Wherever a method is named below, the value is a machine-learned estimate of what it would give, not a calculation or measurement. Some random noise has been added.

Result for an extra Nb atom between lattice sites and Re occupying one Si site in adjacent positions in the SiGe lattice, ML-estimated HSE06 level, neutral-pair binding energy (positive when the pair is more stable than its separate neutral parts): 2.2 eV.
In this work, the binding energy (neutral pair relative to its separate neutral parts, positive if bound) for a complex of a substitutional Zr atom and the Ni_Ge substitutional defect at nearest-neighbour separation in germanium at the ML-estimated HSE06 level is about 1.2 eV.
Within the ML-estimated HSE06 approximation, the attachment energy (one extra neutral interstitial joining a neutral cluster, positive if bound) for the complex formed when the Ru_i defect joins the S3V cluster in germanium takes the value 2.3 eV.
For the neutral-pair binding energy (positive when the pair is more stable than its separate neutral parts) for a single Cl atom replacing Ge directly beside substitutional Pd in germanium, the ML-estimated HSE06 value is about 1.7 eV.
Modelling Zr substituting for Si paired with the Hf_i defect at nearest-neighbour distance in SiGe, ordered as zinc blende (the real alloy is random) with ML-estimated HSE06, one finds that the binding energy (separated minus paired, all defects neutral) is about 1.92 eV.
The table lists the ML-estimated HSE06 interstitial detachment energy (cost of moving the added interstitial far from the cluster, all species neutral) for the O interstitial held at a vacancy whose nearest neighbours include three Ga in germanium as 3.10 eV.
For the defect binding energy (pair and separate parts all uncharged, positive means bound) for substitutional S on the Ge site as a nearest neighbour of Ru on the Si sublattice in SiGe, ordered as zinc blende (the real alloy is random), the ML-estimated HSE06 value is 2.2 eV.
